Formula; Symmetry; System; Method; Remark; Result
niobium disilicide; P6₂22; silicon diffusing interstitially, path: the easiest; ML-r²SCAN on a learned potential's paths; -; E_mig 0.54 eV
K₂PaBr₆; P4₂/mnm; -; ML-hybrid DFT (HSE06); -; estimated band gap 3.33 eV
YRhO3; Pnma; neutral O vacancy, O-rich; ML-DFT (r2SCAN); -; energy of formation 3.90 eV
cubic caesium silver bismuth bromide; -; neutral bromine vacancy, Br-rich; ML-r²SCAN+rVV10; -; energy of formation 2.42 eV
stack with a mixed oxide of beryllium (50%) and molybdenum (50%) between amorphous SiO₂ and amorphous HfO₂; -; -; ML-DFT (r2SCAN); "a learned potential made the glass; this method failed a lab check; the HfO2 is largely crystalline"; Vth change -0.020 V
Co (0001) deposited on HfSiO₄ (101) (zircon structure); -; -; ML-r²SCAN+rVV10; this method failed a lab check; ideal work of separation (W_sep) 1.37 J/m2
MgPdTeO₆; P3̄1c; -; ML-DFT (r2SCAN); -; hole effective mass mh* 3.6 m_e
C₆H₄N₄O₃Ni; P2₁/c; hydrogen vacancy; ML-r²SCAN+rVV10 with HSE06 band edges; further charges may be stable; (+/0) donor level above the valence band 1.32 eV
Li2CaSb4Pd4; C2/m; -; ML-DFT (r2SCAN); -; plasma frequency 3.69 eV
monolayer PdSe2 on Ta2Se; -; -; ML-r²SCAN+rVV10 with HSE06 band edges; this method failed a lab check; electron injection barrier 0.60 eV
amorphous Al53Hf34Si13 oxide; -; -; ML-DFT (r2SCAN); a learned potential made the glass; static dielectric constant 11.2
2L-CaHI; -; -; ML-r²SCAN+rVV10; this method failed a lab check; interfacial work of separation 0.229 J/m2
cubic zirconium tungstate; P2₁3; hydrogen interstitial, Δμ at the growth limit of lowest defect ΔHf; ML-r²SCAN with HSE06 band edges; further charges may be stable; defect formation energy with EF halfway between the VBM and CBM -0.13 eV
barium manganese tantalate; P3̄m1; (011̄2) face, from the bulk band edges; ML-hybrid DFT (HSE06); -; ionization potential 5.05 eV
LiBO2; R-3c; -; ML-hybrid DFT (HSE06); -; estimated band gap 7.19 eV
AuRhSe₄; C2/m; (403̄) face; ML-DFT (r2SCAN); -; workfunction 5.41 eV